Formula  Symmetry  Case  Method  Remark  Transition level above valence band (0/-1) [eV]
Al$_{17}$N$_3$O$_{21}$  P1  point defect V$_{\mathrm{N}}$  ML-HSE06 hybrid DFT  further charges may be stable  5.8
CsErCdTe3  Cmcm  Mg on Er's site  ML-r2SCAN+rVV10 with HSE06 band edges  further charges may be stable; 4f levels left out  0.3
Sn$_4$Se$_7$ (tin selenide)  C2  point defect Sn$_{\mathrm{Se}}$  ML-HSE06 hybrid DFT  further charges may be stable  0.9
monoclinic In3KO9Ti2  No. 8  K vacancy  ML-HSE06 hybrid DFT  further charges may be stable  0.6
RbPt2S3  R-3m  F on S's site  ML-HSE06 hybrid DFT  further charges may be stable  1.7
Ag$_2$O$_7$Si$_3$  Cmc2$_1$  point defect Gd$_{\mathrm{Ag}}$  ML-HSE06 hybrid DFT  further charges may be stable; 4f levels left out  3.6
WGeS4  P-6m2  Bi on Ge's site  ML-r2SCAN+rVV10 with HSE06 band edges  further charges may be stable  0.6
AgCu$_2$PSe$_4$  I-42m  point defect Br$_{\mathrm{Se}}$  ML-DD-RSH-CAM  further charges may be stable  0.8
In2TeS2  I41md  Te vacancy  ML-DD-RSH-CAM  further charges may be stable  2.5
Ag$_2$SiTe$_3$  Cmc2$_1$  point defect Ni$_{\mathrm{Ag}}$  ML-HSE06 hybrid DFT  further charges may be stable  1.0
InSe  P63/mmc  P on Se's site  ML-r2SCAN+rVV10 with HSE06 band edges  further charges may be stable  0.2
half-Heusler GePdTi  -  point defect V$_{\mathrm{Ge}}$  ML-r2SCAN with HSE06 band edges  further charges may be stable  0.6
As$_4$Ga$_4$HgTe  R3m  point defect V$_{\mathrm{Te}}$  ML-r2SCAN+rVV10 with HSE06 band edges  further charges may be stable  0.5
As2Te2Se  C2/m  As on Se's site  ML-HSE06 hybrid DFT  further charges may be stable  0.1
Bi$_2$Br$_9$Cs$_3$ perovskite  -  point defect Se$_{\mathrm{Br}}$  ML-r2SCAN+rVV10 with HSE06 band edges  further charges may be stable  1.0
CuSCN  P63mc  interstitial H  ML-HSE06 hybrid DFT  further charges may be stable  1.1